# Approximate values from a learned model for possibly hypothetical materials (not first-principles results)

Al-Si-O-N glass (cation ratio Al:Si = 51:49, N/(N+O) = 0.13) | ML-r2SCAN with HSE06's shift (remark: a learned potential made the glass; this method failed a lab check) | predicted Tauc gap 5.8 eV
TlLaTe2 (R-3m), (10-14) surface | ML-r2SCAN+rVV10 | ionization potential 4.4 eV